Estimated by a model fitted to DFT

surrogate r2SCAN+rVV10 gives a body-centered tetragonal In(101)/orthorhombic ZrSi(001) junction a work of separation of 1.6 J/m². surrogate r2SCAN+rVV10 predicts that a monoclinic ScNbO₄(110)/perovskite GdGaO₃(100) junction has a work of separation of 2.3 J/m². surrogate r2SCAN+rVV10 gives I4/mmm TiGa3(112) on P-31m Li2ZrF6(10-10) (remark: this method failed a lab check: work of separation) a work of separation of 0.3 J/m². surrogate r2SCAN+rVV10 predicts that Pm-3m MgAu(110) on P-3m1 HfTe2(0001) has a work of separation of 0.7 J/m². surrogate r2SCAN+rVV10 gives a hexagonal Ti₃Se₄(101̄0)/cubic LaH₂(111) junction a work of separation of 1.5 J/m². surrogate r2SCAN+rVV10 gives a hexagonal Mg(0001)/tetragonal CuAlS₂(101) junction (remark: this method failed a lab check: work of separation) a work of separation of 0.7 J/m². surrogate r2SCAN+rVV10 predicts that a cubic CoSi₂(111)/fcc Ag(111) junction has a work of separation of 2.3 J/m². surrogate r2SCAN+rVV10 predicts that an orthorhombic Sr₂SnS₄(100)/cubic MgTe₂(100) junction has a work of separation of 0.4 J/m². surrogate r2SCAN+rVV10 predicts that Pm-3m ZrRu(100) on P42/mnm SnO2(101) (remark: this method failed a lab check: work of separation) has a work of separation of 4.5 J/m². surrogate r2SCAN+rVV10 predicts that a cubic KCl(100)/cubic InAs(100) junction has a work of separation of 0.4 J/m². surrogate r2SCAN+rVV10 gives a cubic ScB₁₂(111)/bcc Li(110) junction a work of separation of 3.7 J/m². surrogate r2SCAN+rVV10 predicts that a tetragonal CdSnAs₂(101)/tetragonal AgInSe₂(101) junction has a work of separation of 0.8 J/m². surrogate r2SCAN+rVV10 gives a perovskite CaSnO₃(010)/loellingite FeAs₂(001) junction a work of separation of 1.9 J/m². surrogate r2SCAN+rVV10 predicts that an orthorhombic CuTe(001)/orthorhombic Sr₂PdO₃(101) junction (remark: this method failed a lab check: work of separation) has a work of separation of 0.6 J/m². surrogate r2SCAN+rVV10 gives P63mc MoN(10-10) on P63/mmc Ru(10-10) a work of separation of 4.5 J/m². surrogate r2SCAN+rVV10 gives a C40 TaGe₂(101̄1)/tetragonal Ca₃BN₃(110) junction (remark: this method failed a lab check: work of separation) a work of separation of 1.7 J/m².